Estimated by a model fitted to DFT

Os(10-11)/LaCd(111) / ML-predicted r²SCAN+rVV10 / work of separation 3.54 J/m²
Ni2In3(0001)/CaMg2N2(0001) / ML-predicted r²SCAN+rVV10 (remark: this method failed a lab check: work of separation) / work of separation 1 J/m²
CsS(010)/Ca2AsI(0001) / ML-predicted r²SCAN+rVV10 / work of separation 0.18 J/m²
CuAu(001)/Cu3Au(100) / ML-predicted r²SCAN+rVV10 / work of separation 3.48 J/m²
NaErS2(0001)/orthorhombic BaTiO3(100) / ML-predicted r²SCAN+rVV10 / work of separation 0.85 J/m²
HoTl(111)/VP(10-10) / ML-predicted r²SCAN+rVV10 / work of separation 2.24 J/m²
W2C(111)/Ta2AlC(0001) / ML-predicted r²SCAN+rVV10 / work of separation 4.91 J/m²
Ti2InN(0001)/Ti(0001) / ML-predicted r²SCAN+rVV10 / work of separation 4.53 J/m²